| Compound | Space group | Method | Static relative permittivity |
|---|---|---|---|
| VTiMg14O16 | Pmmm | ML-r2SCAN+U and HSE06 | 9.8 |
| Ag3GaAl2Ac6S15 | Amm2 | ML-r2SCAN meta-GGA | 16.1 |
| Mo3U9Gd8O48 | R3 | ML-HSE06 hybrid DFT | 14.0 |
| ordered CdTe0.8S0.2 | P3m1 | ML-r2SCAN and r2SCAN+rVV10 | 10.3 |
| Cs6Ce2Ge4Bi4S21 | C2/m | ML-r2SCAN and r2SCAN+rVV10 | 16.1 |
| Gd2CuSe2O14Te2 | P-1 | ML-r2SCAN and HSE06 | 9.3 |
| Cu3CsO4 | P-1 | ML-r2SCANh | 7.7 |
| PbFrI3 | Pnma | ML-r2SCAN and r2SCAN+rVV10 | 13.2 |
| YZrNbO6 | Pna21 | ML-HSE06 hybrid DFT | 26.1 |
| Cr7Au3O12 | P6_3/mcm | ML-r2SCAN+U | 10.5 |
| Fe5V8Ta3O22 | P-6m2 | ML-PBEsol+U | 18.9 |
| Zr2O3S | Pmn2_1 | ML-r2SCAN and r2SCAN+rVV10 | 20.6 |
| WScBaKO6 | P4_2/mmc | ML-r2SCAN+U, with PBEsol+U's ε∞ | 42.9 |
| BiCa2SbO6 | R3 | ML-r2SCAN meta-GGA | 18.7 |
| BiMg2Ba2PO | I4mm | ML-r2SCAN and r2SCAN+rVV10 | 18.9 |
| TiSiSeS3 | C2/m | ML-r2SCAN+rVV10 and PBEsol+U | 15.8 |
| ReNa3O5 | P2_12_12_1 | ML-r2SCAN0 | 7.5 |
| Hf5Zn10Ge3Ir2O30 | I-42m | ML-r2SCAN and HSE06 | 16.0 |
| Y3Ag9Sn2PdO12 | P-1 | ML-r2SCAN meta-GGA | 12.7 |
| Li2BSbWO8 | P2_1/c | ML-r2SCAN meta-GGA | 11.6 |
| HgNaAsO4 | Cmcm | ML-PBEsol+U | 11.3 |
| Mn3W2O9 | P21/m | ML-HSE06 hybrid DFT | 9.0 |
| VErBa2O6 | Fm-3m | ML-r2SCAN meta-GGA | 84 |
| Hg3GeSe2F6 | P-3m1 | ML-r2SCAN+rVV10 and PBEsol+U | 11.4 |
| beta-UO4H2 | - | ML-r2SCAN and r2SCAN+rVV10 | 8.5 |
| Ti2BiLiO6 | R-3 | ML-PBE0 | 51.6 |
| RuIrSrO6 | P312 | ML-PBEsol+U | 19.6 |
| SnTiHfO6 | Pna2_1 | ML-r2SCAN meta-GGA | 26.0 |
| MnLiCsS2 | I-4m2 | ML-r2SCAN and r2SCAN+rVV10 | 8.0 |
| ZnMg4Sr3C6O20 | P-1 | ML-r2SCAN meta-GGA | 9.1 |
| SnSi2S6 | C2/c | ML-r2SCAN meta-GGA | 8.3 |
| Ba4CaSn5O15 | P4/mmm | ML-r2SCAN meta-GGA | 24.5 |